Machine-learning estimates, not calculations

[ML-estimated HSE06] monoclinic ZrO2, substitutional Y on the Zr sublattice next to a Co interstitial: neutral binding energy = 3.89 eV